Machine-learning estimates, not calculations

monoclinic ZrO2 (P21/c), Ta on Zr's site next to interstitial vanadium (V, which isn't a vacancy)
functional: surrogate HSE06
remark: shallow levels aren't counted
(+1/0) thermodynamic transition level below the conduction band edge: 0.94 eV

baddeleyite-type HfO₂, complex of hafnium-site yttrium and the potassium interstitial
functional: ML-estimated HSE06
remark: shallow levels aren't counted
(+1/0) thermodynamic transition level below the conduction band edge: 5.39 eV